Predictions of a model fitted to DFT for possibly hypothetical materials (not first-principles results).

ML-r2SCAN run on amorphous SiO2/HfO2 with an oxide layer of 50% Pa and 50% Ti, at 10.9×10¹⁴ cations/cm² (remark: a learned potential made the glass; this method failed a lab check; the HfO2 is largely crystalline) finished: ΔVt = -0.15 V
ML-r2SCAN+U+rVV10 run on trinickel diborate [P-1, no. 2] finished: estimated band gap E_g = 3.5 eV
ML-r2SCAN run on palmierite-type strontium orthovanadate, neutral vanadium vacancy defect, V-rich finished: ΔE_f = 13.1 eV
ML-HSE06 run on glassy Se₇₄Si₁₁Ge₁₀Ga₅ (remark: a learned potential made the glass) finished: estimated E_g excluding tail states = 2.4 eV
ML-r2SCAN, quasi-harmonic to first order run on Eu₅Bi₃ [P6₃/mcm, no. 193] finished: average linear CTE at 300 K (r2SCAN) = 16 ppm/°C
ML-HSE06 run on CsNa₂LaCl₆ [R3, no. 146], (21-31) surface, from the bulk band edges finished: VBM depth below vacuum = 8.2 eV
ML-r2SCAN run on SrNAl [C2/m, no. 12], (0 0 1) surface finished: DFT-r2SCAN adsorption energy of atomic oxygen = -2.1 eV
ML-r2SCAN run on Cu₆InGe [Pmm2, no. 25], (1 1 2) surface finished: E_vac − E_F = 4.6 eV
ML-r2SCAN+U on a learned potential's paths run on Pt2CrTiO6 [P2/m], O migration by the vacancy mechanism, path: the easiest finished: activation barrier for hopping = 1.7 eV
ML-RPBE run on Ta₄WS₈ [P6₃/mmc, no. 194], (11-20) surface finished: DFT-RPBE adsorption energy E_ads of N = -0.6 eV
ML-r2SCAN+U run on CaTiV(PO4)3 [R3c] finished: bulk elastic modulus = 136 GPa
ML-HSE06 with spin–orbit coupling run on junction between InGaAs (In fraction 0.5) and In₀.₂₅Al₀.₇₅As₀.₃₁₂₅P₀.₆₈₇₅, strained to GaSb (001) (remark: this method failed a lab check) finished: VBO (In₀.₅Ga₀.₅As relative to In₀.₂₅Al₀.₇₅As₀.₃₁₂₅P₀.₆₈₇₅) = 0.4 eV
ML-r2SCAN run on RbHf₅N₆ [P6₃/mmc, no. 194] finished: elastic shear modulus = 115 GPa
ML-r2SCAN+rVV10 on a learned potential's paths run on TaSb7Se13 [R3m], Se migration by the interstitial mechanism, path: the easiest finished: activation barrier for hopping = 0.3 eV
ML-r2SCAN run on Ti [Pm-3n], dilute La solute finished: E_sol relative to the pure solute element = 1.7 eV
ML-r2SCAN run on Ir [Fm-3m], dilute Si solute finished: E_sol relative to the pure solute element = -0.4 eV
ML-HSE06 with spin–orbit coupling run on junction between InAlN (In fraction 0.3125) and InN, strained to GaN (0001) (remark: this method failed a lab check) finished: VBO (In₀.₃₁₂₅Al₀.₆₈₇₅N relative to InN) = -0.8 eV
ML-r2SCAN run on PdSn(RhO3)2 [P-1] finished: effective mass of a hole (m*_h) = 2.7 mₑ
ML-r2SCAN+rVV10 with HSE06 band edges run on film of AgMg(110) on Zr-ended orthorhombic perovskite-type CaZrO₃(010) finished: E_c − E_F at the interface = 1.6 eV
ML-HSE06 with spin–orbit coupling run on junction between In₀.₄₃₇₅Al₀.₃₁₂₅Ga₀.₂₅P and Ge, strained to Si₀.₇₅Ge₀.₂₅ (110) (remark: this method failed a lab check) finished: CBO (Ge relative to In₀.₄₃₇₅Al₀.₃₁₂₅Ga₀.₂₅P) = -0.1 eV
ML-r2SCAN+rVV10 run on Hf2Ni7Ag6O21 [Cm], (111) surface finished: surface energy γ = 1.4 J/m^2
ML-r2SCAN+rVV10 with HSE06 band edges run on Co₂MnSi(110)/CaO(100) interface, fit 2 (remark: this method failed a lab check) finished: E_c − E_F at the interface = 2.6 eV
ML-r2SCAN run on amorphous Al36Sn27Zn23In14 oxide (remark: a learned potential made the glass) finished: ε_s = 13
ML-HSE06 with spin–orbit coupling run on In0.125Al0.125Ga0.75As/Al0.1875Ga0.8125As on GaAs(001) (remark: this method failed a lab check) finished: VBO (In₀.₁₂₅Al₀.₁₂₅Ga₀.₇₅As relative to Al₀.₁₈₇₅Ga₀.₈₁₂₅As) = 0.1 eV
ML-r2SCAN run on MnNi₄Sn [C2/m, no. 12], (1 0 -1) surface finished: surface energy γ = 1.7 J/m^2
ML-r2SCAN run on NpI [P6₃/mmc, no. 194], (10-10) surface finished: DFT-r2SCAN adsorption energy of atomic sulfur = -2.0 eV
ML-PBEsol run on platinum monocarbide [P312, no. 149] finished: bulk elastic modulus = 260 GPa
ML-r2SCAN run on NiPd4Pt3 [I4/mmm] finished: elastic shear modulus = 70 GPa
ML-r2SCAN+rVV10, quasi-harmonic to first order run on Lu₂ZnSe₄ [Pnma, no. 62] finished: average linear CTE at 300 K (r2SCAN) = 8 ppm/°C
ML-r2SCAN+rVV10 run on LaH₂(110)/SrTiO₃(100) interface (remark: this method failed a lab check) finished: work of separation W_sep = 2.0 J/m^2
ML-r2SCAN run on a-HfO₂ covered by InZn (remark: a learned potential made the glass) finished: work of adhesion W_ad for rigid separation = 0.6 J/m^2
ML-r2SCAN+rVV10 run on glassy P₀.₅₇W₀.₂₃Zr₀.₂OxNy (N/(N+O) = 0.09) (remark: a learned potential made the glass) finished: E_form = -2.5 eV per atom